Estimated by a model fitted to DFT

formula; symmetry; system; functional; remark; result
alpha-Al2O3; -; Hf_Al–Li_Al pair; surrogate hybrid DFT (HSE06); -; binding energy (positive if they attract) (between neutral defects) 6.54 eV
monoclinic ZrO2; #14; Ti_Zr–N_i pair; ML-estimated hybrid DFT (HSE06); shallow levels aren't counted; transition level above valence band (+1/-1) 2.6 eV
hexagonal La2O3; #164; F_i–Na_i pair; ML-hybrid DFT (HSE06); shallow levels aren't counted; transition level above valence band (0/-2) 5.25 eV
rutile TiO2; -; Ni_i diffusion, triply positive; estimated DFT (r2SCAN); -; migration barrier 0.96 eV
4H-SiC; -; V_Si–Mn_i pair; ML-hybrid DFT (HSE06); shallow levels aren't counted; transition level above valence band (+1/0) 1.04 eV
GaP; -; vacancy-assisted diffusion of substitutional lanthanum on gallium sites, triply negative; estimated DFT (r2SCAN); -; migration barrier 2.46 eV
β-Si3N4; -; S_N–S_N pair; ML-estimated hybrid DFT (HSE06); -; binding energy (positive if they attract) (S_N(-1) + S_N(-1) → S_N–S_N(-2)) 0.5 eV
bixbyite In2O3; #206; Fe_In–V_In pair; estimated hybrid DFT (HSE06); shallow levels aren't counted; transition level above valence band (0/-3) 2.17 eV
Ge; -; vacancy-assisted diffusion of substitutional molybdenum on germanium sites, singly negative; estimated hybrid DFT (HSE06); -; migration barrier 1.29 eV
2H-MoS2; -; Cr_i–Na_i pair; ML-predicted hybrid DFT (HSE06); -; binding energy (positive if they attract) (Fermi level at the valence band's top) -0.64 eV
cubic Sc2O3; #206; S_O–Sb_Sc pair; surrogate hybrid DFT (HSE06); -; binding energy (positive if they attract) (between neutral defects) 0.66 eV
monoclinic HfO2; P21/c; K on Hf's site next to interstitial C; estimated hybrid DFT (HSE06); shallow levels aren't counted; transition level above valence band (-1/-2) 3.63 eV